Approximate values from a learned model (not simulated directly)

When Zr10Sn6Si in P-31m is calculated with ML-r2SCAN, the elastic constant C44 is 61.9 GPa. We ran ML-r2SCAN+rVV10 on MnHf2S6 in C2/m, #12 and found that its elastic constant C44 is 30.2 GPa. When AlB2-type calcium diboride is calculated with ML-r2SCAN, the elastic constant C44 is 100.8 GPa. We ran ML-r2SCAN on V4Mo3Tc in R-3m, #166 and found that its elastic constant C44 is 75.7 GPa.